Surrogate-model predictions

When Li on Hf's site next to interstitial H in monoclinic HfO2 is calculated with surrogate HSE06, the neutral complex dissociation energy is 5.42 eV.